Estimates, from a fitted model

ML-estimated energy gap [electron volts]
Nd1.9Bi0.1O3 4.40
Cs$_{0.6}$Rb$_{0.4}$TbSe$_{4}$ 1.73
CsS2 2.59
Ba$_{0.05}$Hg$_{0.95}$Se 0.78
Ga$_{2}$NiSe$_{4}$ 1.17
Cu$_{0.55}$Ga$_{0.57}$Ge$_{0.43}$S$_{2}$ 2.47
Mg$_{0.2}$Ba$_{0.8}$SF 2.72
SnS$_{0.92}$Te$_{0.08}$ (Fm$\bar{3}$m) 0.85
CeAgHgSe$_{3}$ 1.38
Cs$_{2}$SrSnSe$_{4}$ 2.50
KScGe$_{5}$O$_{12}$ 4.83
CsSc3SiS7 2.32
Na$_{2}$Bi$_{0.4}$Sb$_{0.6}$AuSe$_{3}$ 1.26
CuAlSe1.83Te0.17 2.54
DyB66 0.90
Na$_{0.2}$K$_{0.8}$Ag$_{2}$PS$_{4}$ 2.91
Cu$_{3}$Tm$_{3}$S$_{10}$ 1.57
Al0.69Ga0.31N 4.98
KBi(TeO3)2 3.22
Mn0.13Ca0.87GeN2 2.93
In2NiC4N4 2.93
Tl$_{2}$In$_{3}$AgSe$_{6}$ (C2/c) 1.46
Fe$_{2}$Al$_{4}$O$_{9}$ 2.67
Sr$_{0.05}$Ca$_{1.95}$ZnO$_{3}$ 4.69